Approximate values from a learned model for materials that may not exist (not calculations).

[ML-r2SCAN with HSE06 band edges] MgNb₂O₄ (Pnnm, orthorhombic), Pt(Nb) defect (remark: further charges may be stable): (0/+) donor level above the valence band = 0.37 eV
[ML-r2SCAN meta-GGA] B₂Lu₃Ni₇ (P6₃/mmc, hexagonal): electrical resistivity at 300 K = 30.0 μΩ·cm